## In0.75Ga0.25As0.8125Sb0.1875/Al0.25Ga0.75As0.0625Sb0.9375 heterojunction (substrate: InAs(001))
ML-HSE06 with spin–orbit coupling results
remark: this method failed a lab check
conduction-band edge of Al0.25Ga0.75As0.0625Sb0.9375 above that of In0.75Ga0.25As0.8125Sb0.1875: 0.99 eV

## In0.4375Al0.5Ga0.0625Sb/AlGaSb (6.25% Al) heterojunction (substrate: In0.125Al0.875Sb(001))
ML-HSE06 with spin–orbit coupling results
remark: this method failed a lab check
conduction-band edge of Al0.0625Ga0.9375Sb above that of In0.4375Al0.5Ga0.0625Sb: -0.46 eV

## InAlAs (18.75% In)/In0.4375Al0.4375Ga0.125As0.8125Sb0.1875 heterojunction (substrate: GaAs(001))
ML-HSE06 with spin–orbit coupling results
remark: this method failed a lab check
conduction-band edge of In0.4375Al0.4375Ga0.125As0.8125Sb0.1875 above that of In0.1875Al0.8125As: -0.12 eV

## InGaAs (62.5% In)/GaPSb (75% Sb) heterojunction (substrate: AlAs0.125Sb0.875(001))
ML-HSE06 with spin–orbit coupling results
remark: this method failed a lab check
conduction-band edge of GaP0.25Sb0.75 above that of In0.625Ga0.375As: 0.66 eV

## indium phosphide/In0.3125Al0.625Ga0.0625As0.5Sb0.5 heterojunction (substrate: InP(001))
ML-HSE06 with spin–orbit coupling results
remark: this method failed a lab check
conduction-band edge of In0.3125Al0.625Ga0.0625As0.5Sb0.5 above that of InP: 0.67 eV

## SiGe (81.25% Ge)/AlGaAs (93.75% Al) heterojunction (substrate: Al0.125Ga0.875As(110))
ML-HSE06 with spin–orbit coupling results
remark: this method failed a lab check
conduction-band edge of Al0.9375Ga0.0625As above that of Si0.1875Ge0.8125: 0.07 eV

## InGaAs (68.75% In)/In0.5Al0.5As0.875Sb0.125 heterojunction (substrate: InP(001))
ML-HSE06 with spin–orbit coupling results
remark: this method failed a lab check
conduction-band edge of In0.5Al0.5As0.875Sb0.125 above that of In0.6875Ga0.3125As: 0.61 eV

## ZnSTe (31.25% Te)/In0.25Ga0.75As0.125P0.875 heterojunction (substrate: GaAs(001))
ML-HSE06 with spin–orbit coupling results
remark: this method failed a lab check
conduction-band edge of In0.25Ga0.75As0.125P0.875 above that of ZnS0.6875Te0.3125: 0.04 eV